Within ML-r2SCAN+rVV10 with HSE06 band edges, monolayer MoTe2 on Sb(01-12) (remark: this method failed a lab check) is found to have a φ_Bn of 0.53 eV.
Within an ML model of a dielectric-dependent hybrid+SOC, the CaSnO3–K0.5Ag0.5Ta0.75Sb0.25O3 heterointerface, strained to CaHf0.75Ge0.25O3 (001) (remark: this method failed a lab check) is found to have a conduction band lineup (second layer measured from the first layer) of -0.47 eV.
Within ML-r2SCAN meta-GGA, the interface between CrRh and amorphous Al2O3 (remark: a learned potential made the glass; this method failed a lab check) is found to have an EWF of 4.48 eV.
Within ML-r2SCAN, quasi-harmonic to first order, Sc3Zr2Si4 [P21/c, no. 14] is found to have an average linear CTE at 300 K (r2SCAN) of 8.7 ppm/°C.
the In0.125Ga0.875As0.625Sb0.375–In0.375Al0.3125Ga0.3125As heterointerface, strained to GaAs (001) was studied in ML-HSE06+SOC (remark: this method failed a lab check), where its valence band lineup (first layer measured from the second layer) equals 0.63 eV.
Within ML-r2SCAN meta-GGA, FrScF4 [Pmma] is found to have an electronic contribution to the dielectric constant from r2SCAN of 2.36.
Within ML-r2SCAN meta-GGA, CsFe2Si31H28F3 [P21/m] is found to have a K_0 of 21.7 GPa.
Within ML-r2SCAN meta-GGA, a-Cu0.33Ni0.32Ta0.13B0.22 (remark: a learned potential made the glass) is found to have a material density of 10.07 g/cm^3.
Within ML-r2SCAN+rVV10, PtGa2 [Fm-3m, no. 225] is found to have a K_0 of 135 GPa.
Within ML-HSE06 hybrid DFT, the (001) surface plane of holmium orthoferrite perovskite (from the bulk band edges) (remark: 4f levels left out) is found to have an ionization potential (IP) of 6.27 eV.
Within ML-HSE06 on a learned potential's paths, interstitial Ag diffusion in AgVIn2Se6 [P1, no. 1] (ion charge: 1, path: the easiest) is found to have a diffusion energy barrier of 0.28 eV.
Within ML-r2SCAN+rVV10, HfZr7Zn4N4 [P42/mcm, no. 132] is found to have a G-modulus of 91 GPa.
Within ML-r2SCAN+rVV10, amorphous Ni53Al38Ta9 oxide (remark: a learned potential made the glass) is found to have an energy of formation ΔE_f of -2.50 eV/atom.
CoTi2O2(NbO4)2 [P21/c, no. 14] was studied in ML-HSE06 hybrid DFT, where its predicted E_g equals 3.35 eV.
S at the O position (S_O) in C12H10Dy2O16 [P-1, no. 2] was studied in ML-r2SCAN+rVV10 with HSE06 band edges (remark: further charges may be stable; 4f levels left out), where its (+/0) CTL above the VBM equals 0.90 eV.
amorphous SiO2/HfO2 with an oxide layer of 50% Ba and 50% Lu, at 10.9×10¹⁴ cations/cm² was studied in ML-r2SCAN meta-GGA (remark: a learned potential made the glass; this method failed a lab check; the HfO2 is largely crystalline), where its threshold voltage shift ΔV_th equals -0.869 V.
the β-(Al0.125Ga0.875)2O3–β-Al0.75In0.5Ga0.75O3 heterointerface, strained to β-AlIn0.25Ga0.75O3 (−201) was studied in an ML model of a dielectric-dependent hybrid+SOC (remark: this method failed a lab check), where its valence band lineup (first layer measured from the second layer) equals -0.34 eV.
The (100) surface plane of Ti2MoN [I41/amd, no. 141] was studied in ML-r2SCAN meta-GGA, where its WF equals 3.72 eV.
Sc6CoSe2 [P-62m, no. 189] was studied in ML-r2SCAN meta-GGA, where its formation energy per atom equals -0.84 eV/atom.
Within an ML model of a dielectric-dependent hybrid+SOC, BaHf0.5Ge0.5O3/KNbO3 on SrTiO3(001) (remark: this method failed a lab check) is found to have a valence band lineup (first layer measured from the second layer) of -0.14 eV.
N vacancy hopping in scandium nitride (ScN) [Fm-3m, no. 225] (ion charge: -3, path: the easiest) was studied in ML-r2SCAN on a learned potential's paths, where its diffusion energy barrier equals 3.49 eV.
Zr2HfGaC [P4mm, no. 99] was studied in ML-r2SCAN meta-GGA, where its G-modulus equals 82 GPa.
Within ML-r2SCAN meta-GGA, a neutral Ag vacancy (V_Ag) in AgAlTi2O6 [P31m, no. 157] (μ_Ag at the Ag-rich limit) is found to have an energy of formation of 0.68 eV.
The (111) surface plane of V2IrAl [F-43m, no. 216] was studied in ML-r2SCAN meta-GGA, where its WF equals 4.02 eV.
Within ML-r2SCAN+rVV10, melt-quenched amorphous Al0.81Zr0.19O1.59 (remark: a learned potential made the glass) is found to have a material density of 3.72 g/cm^3.
Y4TeSeN2F2 [P4/mmm, no. 123] was studied in ML-r2SCAN meta-GGA, where its predicted E_g equals 1.01 eV.
Cs2LiNp3O12 [P-6c2, no. 188] was studied in ML-r2SCAN meta-GGA, where its formation energy per atom equals -2.60 eV/atom.
BaSr2Sc6Sn2Se4O12 [P-1, no. 2] was studied in ML-r2SCAN meta-GGA, where its predicted E_g equals 2.14 eV.
Within ML-r2SCAN+rVV10, H10C3O2F3 [R3m, no. 160] is found to have a formation energy per atom of -0.87 eV/atom.
Within ML-r2SCAN+rVV10, melt-quenched amorphous Hf0.53Al0.29Ti0.1Zr0.08O1.855 (remark: a learned potential made the glass) is found to have a material density of 7.17 g/cm^3.
DyYO3 [C2, no. 5] was studied in ML-evGW0 (remark: 4f levels left out), where its predicted E_g equals 6.48 eV.
Within ML-r2SCAN+rVV10, trigonal Rb2PtC2(10-10) on a TiO2(101) [I41/amd] substrate (remark: this method failed a lab check) is found to have an ideal work of separation of 0.53 J m⁻².